# Properties predicted by machine learning for known or invented materials (not first-principles results)

* ScGa3 on GaAs(110): ML-DFT (r2SCAN) interface energy 0.52 J/m²
* BP(110)–Ni interface: ML-DFT (r2SCAN) interface energy 1.25 J/m²
* Au2Ga on AlN(000-1): ML-DFT (r2SCAN) interface energy 1.32 J/m²
* ScB12 on c-BN(110): ML-DFT (r2SCAN) interface energy 3.43 J/m²
* AlGaN2(10-10)–NbSi2 interface: ML-DFT (r2SCAN) interface energy 1.99 J/m²
* PtGe on BeTe(110): ML-DFT (r2SCAN) interface energy 0.99 J/m²
* ScAs on O-terminated diamond(111): ML-DFT (r2SCAN) interface energy -5.25 J/m²
* 4H-SiC(0001)–Y2Au interface: ML-DFT (r2SCAN) interface energy 1.27 J/m²
* Si(001)–HfAl3 interface, with interfacial H: ML-DFT (r2SCAN) interface energy 1.09 J/m²
* InAlP2(001)–Zr3Si2 interface: ML-DFT (r2SCAN) interface energy -0.08 J/m²
* H-terminated diamond(110)–TiAl3 interface: ML-DFT (r2SCAN) interface energy 0.81 J/m²
* Hf2Ga3 on ZnSe(001): ML-DFT (r2SCAN) interface energy 0.41 J/m²
* Ga2AsP(001)–PtSb interface: ML-DFT (r2SCAN) interface energy 0.67 J/m²
* InGaAs2(001)–RhBi interface: ML-DFT (r2SCAN) interface energy 0.55 J/m²
* BaSi6 on AlP(001): ML-DFT (r2SCAN) interface energy -0.15 J/m²
* β-Ga2O3(-201)–HfGa3 interface: ML-DFT (r2SCAN) interface energy -0.38 J/m²
* AlGaN2(0001)–HfGa3 interface: ML-DFT (r2SCAN) interface energy 0.84 J/m²
* H-terminated diamond(111)–ZrTe3 interface: ML-DFT (r2SCAN) interface energy -0.30 J/m²
* Si(001)–Nb4N5 interface: ML-DFT (r2SCAN) interface energy 1.56 J/m²
* AlSb(001)–V3Sb interface: ML-DFT (r2SCAN) interface energy 1.24 J/m²
* β-Ga2O3(001)–Sc interface: ML-DFT (r2SCAN) interface energy -6.56 J/m²
* TiC on InAs(110): ML-DFT (r2SCAN) interface energy 0.80 J/m²
* diamond(001)–PdGe interface: ML-DFT (r2SCAN) interface energy 4.37 J/m²
* Ti5Sn3 on ZnSe(001): ML-DFT (r2SCAN) interface energy 0.01 J/m²
* c-BN(001)–Sc3In interface: ML-DFT (r2SCAN) interface energy 1.04 J/m²
* HfSi on AlN(000-1): ML-DFT (r2SCAN) interface energy 2.31 J/m²
* AlAs(110)–RhIn interface: ML-DFT (r2SCAN) interface energy 0.79 J/m²
* AlSb(001)–Mg3La interface: ML-DFT (r2SCAN) interface energy -0.50 J/m²
* SiGe(001)–Nb5Sb4 interface: ML-DFT (r2SCAN) interface energy 0.97 J/m²
* c-BN(001)–Ta3Sn interface: ML-DFT (r2SCAN) interface energy 3.53 J/m²
* NbPt2 on c-BN(110): ML-DFT (r2SCAN) interface energy 3.95 J/m²
* GaP(110)–CuAl2 interface: ML-DFT (r2SCAN) interface energy 0.87 J/m²